Machine-learning estimates, not calculations

ZrSi2(010) [Cmcm]/CoGe2(110) [Cmce] junction by ML-estimated r2SCAN+rVV10 → work per unit area to separate the interface into two free surfaces 3.57 J/m²
CuPd(110) in contact with Ti-terminated aluminium diboride-type TiB2(0001) by ML-estimated r2SCAN+rVV10 (remark: this method has passed no lab check, and failed one on pairs that react) → reversible work per unit area to separate the interface into two free surfaces 4.93 J/m²
W(100) [Im-3m]/NbP(103) [I41md] junction by ML-estimated r2SCAN+rVV10 → work per unit area to separate the interface into two free surfaces 4.46 J/m²
ZrSi2(001) [Cmcm]/NaMgF3(001) [Pnma] junction by ML-estimated r2SCAN+rVV10 (remark: this method failed a lab check: work of separation) → work per unit area to separate the interface into two free surfaces 0.55 J/m²